Machine-learning estimates, not calculations

Q: What does surrogate r2SCAN+rVV10 give for Ni₃Sn₄(001) (C2/m)/SrTl(100) (Pm3̄m)?
A: The work of separation W_sep is 1.72 J m-2.

Q: What does surrogate r2SCAN+rVV10 give for YMg(110) (Pm3̄m)/Bi₄Se₃(0001) (R3̄m)?
A: The work of separation W_sep is 2.34 J m-2.

Q: What does surrogate r2SCAN+rVV10 give for Ta-terminated Ta₂AlC(0001) covered by Al₃Sc(111) (remark: this method has passed no lab check, and failed one on pairs that react)?
A: The work of separation W_sep is 3.94 J m-2.

Q: What does surrogate r2SCAN+rVV10 give for Ti-terminated Ti₂GaC(0001) covered by Ir(001) (remark: this method has passed no lab check, and failed one on pairs that react)?
A: The work of separation W_sep is 6.91 J m-2.

Q: What does surrogate r2SCAN+rVV10 give for TaAs₂(201̄) (C2/m)/CaMg₂As₂(101̄1) (P3̄m1) (remark: this method failed a lab check: work of separation)?
A: The work of separation W_sep is 0.83 J m-2.

Task: estimate the surrogate r2SCAN+rVV10 result for TiGe₂(111) (Fddd)/YPt₃(100) (Pm3̄m).
Answer: work of separation W_sep 3.72 J m-2

Task: estimate the surrogate r2SCAN+rVV10 result for MgPd(110) (Pm3̄m)/Cr₂O₃(0001) (R3̄c) (remark: this method failed a lab check: work of separation).
Answer: work of separation W_sep 2.47 J m-2

Q: What does surrogate r2SCAN+rVV10 give for SrNbO₃(010) (Pnma)/Pb₂ZrTiO₆(110) (I4mm) [perovskite (100)] (remark: this method failed a lab check: work of separation)?
A: The work of separation W_sep is 3 J m-2.

Q: What does surrogate r2SCAN+rVV10 give for Pnma Ru4Si3(001) on P4/nmm CaHCl(001) (remark: this method failed a lab check: work of separation)?
A: The work of separation W_sep is 0.37 J m-2.

Q: What does surrogate r2SCAN+rVV10 give for Cu₃Au(111) (Pm3̄m)/ZnS(110) (F4̄3m) (remark: this method failed a lab check: work of separation)?
A: The work of separation W_sep is 1.09 J m-2.

Q: What does surrogate r2SCAN+rVV10 give for K₃Sb(0001) (P6₃/mmc)/KCuO₂(110) (Cmcm)?
A: The work of separation W_sep is 0.59 J m-2.

Task: estimate the surrogate r2SCAN+rVV10 result for Fe₄N(100) (Pm3̄m)/CaO₂(001) (I4/mmm) (remark: this method failed a lab check: work of separation).
Answer: work of separation W_sep 6.56 J m-2

Task: estimate the surrogate r2SCAN+rVV10 result for Pd₇Se₂(101̄) (P2₁/c)/Hf(0001) (P6₃/mmc).
Answer: work of separation W_sep 4.54 J m-2

Q: What does surrogate r2SCAN+rVV10 give for P63/mcm Y5Si3(0001) on P63/mmc Ti3SiC2(0001)?
A: The work of separation W_sep is 3.42 J m-2.

Q: What does surrogate r2SCAN+rVV10 give for HgIn(101̄4) (R3̄m)/OsSb₂(110) (Pnnm) (remark: this method failed a lab check: work of separation)?
A: The work of separation W_sep is 1.37 J m-2.

Task: estimate the surrogate r2SCAN+rVV10 result for NbRu(101) (P4/mmm)/LiO(101̄2) (P6₃/mmc) (remark: this method failed a lab check: work of separation).
Answer: work of separation W_sep 7.08 J m-2